# ML estimates for possibly hypothetical materials (not simulated directly)

When the (0001) facet of TlBi$_3$Se$_2$I$_6$ (R$\bar{3}$m) is calculated with ML-r²SCAN+rVV10, the VBM depth below vacuum is 6.0 eV.

When the (10-10) surface of Ba3In4O9 (R32) is calculated with ML-r2SCAN, the VBM depth below vacuum is 4.4 eV.

We ran ML-r²SCAN+U+rVV10 on the (01$\bar{1}$1) facet of Hg$_3$TiSe$_2$F$_6$ (P$\bar{3}$m1) and found that its VBM depth below vacuum is 7.2 eV.

When the (110) facet of Ca$_2$CO$_4$ (Pnma) is calculated with ML-r2SCAN, the VBM depth below vacuum is 5.3 eV.

When the (201) facet of Ca$_9$O$_8$F$_2$ (P$\bar{4}$m2) is calculated with ML-r2SCAN, the VBM depth below vacuum is 4.1 eV.

We ran ML-r2SCAN on the (100) facet of AgAlBr$_4$ (I$\bar{4}$) and found that its VBM depth below vacuum is 7.3 eV.

When the (113) facet of ordered CdTe$_{0.5}$Se$_{0.5}$ (P$\bar{4}$m2) is calculated with ML-r²SCAN+rVV10, the VBM depth below vacuum is 5.7 eV.

When the (041) surface of Rb2MgSn (Cmcm) is calculated with ML-r2SCAN, the VBM depth below vacuum is 2.1 eV.